Pd2La2O7 [I4mm] was studied in ML-HSE, where its predicted band-gap energy equals 1.11 eV.